Cl solute in W at 500 K
functional: ML-r²SCAN
grain-boundary segregation free energy ΔG_seg: -2.8 eV

Te solute in Ni at 650 K
functional: ML-r²SCAN
grain-boundary segregation free energy ΔG_seg: -0.9 eV

La solute in W at 550 K
functional: ML-r²SCAN
grain-boundary segregation free energy ΔG_seg: -2.7 eV

I in Pt at 750 K
functional: ML-r²SCAN
grain-boundary segregation free energy ΔG_seg: -1.0 eV

P solute in Al at 850 K
functional: ML-r²SCAN
grain-boundary segregation free energy ΔG_seg: -0.6 eV

Br solute in Ta at 800 K
functional: ML-r²SCAN
grain-boundary segregation free energy ΔG_seg: -1.5 eV

Pb solute in Au at 750 K
functional: ML-r²SCAN
grain-boundary segregation free energy ΔG_seg: -0.5 eV

S solute in Pd at 450 K
functional: ML-r²SCAN
grain-boundary segregation free energy ΔG_seg: -1.1 eV

Nb solute in Al at 650 K
functional: ML-r²SCAN
grain-boundary segregation free energy ΔG_seg: -0.4 eV

H in hcp Co at 600 K
functional: ML-r²SCAN
grain-boundary segregation free energy ΔG_seg: -0.2 eV

Os in Au at 700 K
functional: ML-r²SCAN
grain-boundary segregation free energy ΔG_seg: -0.1 eV

Cd in Rh at 750 K
functional: ML-r²SCAN
grain-boundary segregation free energy ΔG_seg: -0.6 eV

Li solute in Cu at 450 K
functional: ML-r²SCAN
grain-boundary segregation free energy ΔG_seg: -0.3 eV

Cl solute in Al at 600 K
functional: ML-r²SCAN
grain-boundary segregation free energy ΔG_seg: -1.4 eV

Re solute in Ni at 550 K
functional: ML-r²SCAN
grain-boundary segregation free energy ΔG_seg: -0.2 eV

Ti in an hcp Co matrix (T = 800 K)
functional: ML-r²SCAN
grain-boundary segregation free energy ΔG_seg: -0.3 eV

Pb solute in Pt at 400 K
functional: ML-r²SCAN
grain-boundary segregation free energy ΔG_seg: -0.6 eV

S solute in Cu at 650 K
functional: ML-r²SCAN
grain-boundary segregation free energy ΔG_seg: -1.0 eV

B solute in Ni at 800 K
functional: ML-r²SCAN
grain-boundary segregation free energy ΔG_seg: -1.6 eV

Mo solute in Al at 700 K
functional: ML-r²SCAN
grain-boundary segregation free energy ΔG_seg: -0.3 eV

La solute in Pt at 600 K
functional: ML-r²SCAN
grain-boundary segregation free energy ΔG_seg: -1.4 eV

Ba solute in Cu at 750 K
functional: ML-r²SCAN
grain-boundary segregation free energy ΔG_seg: -2.3 eV

Os solute in Ta at 550 K
functional: ML-r²SCAN
grain-boundary segregation free energy ΔG_seg: -0.4 eV

Sb solute in Co at 500 K
functional: ML-r²SCAN
grain-boundary segregation free energy ΔG_seg: -0.7 eV

Cr solute in Ag at 900 K
functional: ML-r²SCAN
grain-boundary segregation free energy ΔG_seg: 0.0 eV

Ir solute in Ru at 500 K
functional: ML-r²SCAN
grain-boundary segregation free energy ΔG_seg: -0.2 eV

Zr solute in Al at 800 K
functional: ML-r²SCAN
grain-boundary segregation free energy ΔG_seg: -0.4 eV

K in an hcp Co matrix (T = 600 K)
functional: ML-r²SCAN
grain-boundary segregation free energy ΔG_seg: -1.7 eV

Li solute in Al at 900 K
functional: ML-r²SCAN
grain-boundary segregation free energy ΔG_seg: -0.2 eV

Te solute in Co at 700 K
functional: ML-r²SCAN
grain-boundary segregation free energy ΔG_seg: -0.8 eV

Sc solute in Ir at 550 K
functional: ML-r²SCAN
grain-boundary segregation free energy ΔG_seg: -0.6 eV

H in Ag at 700 K
functional: ML-r²SCAN
grain-boundary segregation free energy ΔG_seg: 0.0 eV